Estimated by a model fitted to DFT

- bixbyite In2O3 [Ia-3], H_i interstitial beside Ca replacing an In atom: ML-estimated HSE06 binding energy (positive if they attract) (Fermi level at the host's own trapped hole's level) 0.22 eV